* interface of InGaAs (In content 50%) with AlSb, (001) orientation, at the in-plane lattice constant of InP: ML-HSE06+SOC (remark: this method failed a lab check) CBM of the second layer relative to the first layer 0.8 eV